# Estimates from a network trained on simulations for real and hypothetical materials

[ML-PBEsol] Ce2FeIr3 (P-62m): resistivity at 300 K = 93 μΩ cm
[ML-r2SCAN] Hf4PtZn12 (#2): resistivity at 300 K = 52 μΩ cm
[ML-r2SCAN] Pd3Au2Al (#65): resistivity at 300 K = 5.8 μΩ cm
[ML-PBEsol] ZrIr2Zn (#123): resistivity at 300 K = 11.2 μΩ cm
[ML-r2SCAN] Zr12CuAl3 (#123): resistivity at 300 K = 73 μΩ cm
[ML-r2SCAN] Nb7VCo7B9 (#5): resistivity at 300 K = 66 μΩ cm
[ML-PBEsol] Nb3Sn10Rh8Au12 (Cmmm): resistivity at 300 K = 47 μΩ cm
[ML-r2SCAN] CoAu2Te5 (#129): resistivity at 300 K = 64 μΩ cm
[ML-PBEsol + SOC] La12Ni2Ir3Rh (#12): resistivity at 300 K = 106 μΩ cm
[ML-r2SCAN] Y3Mn2Ge3Rh (#129): resistivity at 300 K = 108 μΩ cm
[ML-r2SCAN] Lu7AlZn3Ag7Pd7 (Cm): resistivity at 300 K = 26.7 μΩ cm
[ML-r2SCAN] Cr4C3N (#221): resistivity at 300 K = 37.0 μΩ cm
[ML-PBEsol + SOC] Nb3Mg (#107): resistivity at 300 K = 38.1 μΩ cm
[ML-r2SCAN] SrRu2Ge2 (#139): resistivity at 300 K = 26.9 μΩ cm
[ML-PBEsol + SOC] SrBiTe3 (#160): resistivity at 300 K = 86 μΩ cm
[ML-r2SCAN] BiCu3SnS4 (P3m1): resistivity at 300 K = 66 μΩ cm
[ML-r2SCAN] CrSi2-type HfSn2: resistivity at 300 K = 18.9 μΩ cm
[ML-r2SCAN] NiPt8 (#12): resistivity at 300 K = 12.7 μΩ cm
[ML-r2SCAN] Hf4GeSb2C (#191): resistivity at 300 K = 40.0 μΩ cm
[ML-r2SCAN] Li6Ga2BiPt3 (#216): resistivity at 300 K = 20.8 μΩ cm
[ML-r2SCAN] MgNi4Zn2Si (P4/mmm): resistivity at 300 K = 9.3 μΩ cm
[ML-r2SCAN] Lu4GeC2 (#139): resistivity at 300 K = 59 μΩ cm
[ML-PBEsol] Y2HoNbTlO4 (#35): resistivity at 300 K = 37.3 μΩ cm
[ML-PBEsol] CuSi3Mo6IrSe2 (P-6m2): resistivity at 300 K = 64 μΩ cm